CsTbBi$_{2}$Br$_{10}$ (P$\bar{1}$, No. 2) | ML-r²SCAN+rVV10 | ZPVE 16.7 meV/atom
K2CoCl4 (I4mm) | ML-r²SCAN+U | ZPVE 25.4 meV/atom
Hf$_{5}$Si$_{3}$ (I4/mcm, No. 140) | ML-r²SCAN | ZPVE 35.4 meV/atom
Ba$_{6}$Te$_{3}$SeS$_{2}$ (C2/m, No. 12) | ML-r²SCAN+rVV10 | ZPVE 18.3 meV/atom
CaMgPd$_{2}$O$_{6}$ (P2$_{1}$3, No. 198) | ML-r²SCAN | ZPVE 71.5 meV/atom
Sr$_{2}$Ca$_{3}$Fe$_{5}$F$_{20}$ (P6$_{3}$/mcm, No. 193) | ML-r²SCAN+U | ZPVE 45.4 meV/atom
Cs$_{2}$PtH$_{6}$ (Fm$\bar{3}$m, No. 225) | ML-r²SCAN | ZPVE 142 meV/atom
GdH$_{4}$C$_{6}$N$_{4}$ (I4$_{1}$/amd, No. 141) | ML-r²SCAN | ZPVE 161 meV/atom
As2BiP (I-42d) | ML-r²SCAN+rVV10 | ZPVE 30.1 meV/atom
BaTeO$_{2}$(SO$_{4}$) (P1, No. 1) | ML-r²SCAN | ZPVE 76 meV/atom
In$_{2}$Ru$_{2}$O$_{7}$ (Fd$\bar{3}$m, No. 227) | ML-r²SCAN | ZPVE 64.6 meV/atom
BaSc$_{3}$InON (P4/nmm, No. 129) | ML-r²SCAN | ZPVE 42.7 meV/atom
Rb6CuSi2O8 (P-1) | ML-r²SCAN | ZPVE 57.1 meV/atom
K$_{2}$TiH$_{2}$F$_{8}$ (P2$_{1}$/c, No. 14) | ML-r²SCAN | ZPVE 83 meV/atom
DyCrSe$_{3}$ (Pnma, No. 62) | ML-r²SCAN+rVV10 | ZPVE 28.5 meV/atom
Ni$_{2}$(BO$_{3}$)F (Pnma, No. 62) | ML-r²SCAN | ZPVE 86 meV/atom
MgSrTe$_{2}$O$_{6}$ (P6$_{3}$/mmc, No. 194) | ML-r²SCAN+U | ZPVE 60.6 meV/atom
Pd$_{5}$Ga (R32, No. 155) | ML-r²SCAN | ZPVE 25.3 meV/atom
Ag$_{2}$MgSnTe$_{4}$ (I$\bar{4}$, No. 82) | ML-r²SCAN+rVV10 | ZPVE 21.4 meV/atom
CaAtBr$_{3}$F$_{4}$ (R3, No. 146) | ML-r²SCAN | ZPVE 31.5 meV/atom
KTaWO$_{6}$ (Ima2, No. 46) | ML-r²SCAN | ZPVE 65.3 meV/atom
SrBH$_{3}$Cl (Pnma, No. 62) | ML-r²SCAN | ZPVE 146 meV/atom
ZrRuIrZn (F$\bar{4}$3m, No. 216) | ML-r²SCAN | ZPVE 28.6 meV/atom
SrHf$_{3}$(BO$_{3}$)$_{4}$ (R3, No. 146) | ML-r²SCAN+U | ZPVE 94 meV/atom